| formula | theory | remark | electron Schottky barrier [eV] |
|---|---|---|---|
| monolayer WSSe (Se side down)/CoSi₂(111) interface | ML-r2SCAN+rVV10 with HSE06 band edges | this method failed a lab check | 1.7 |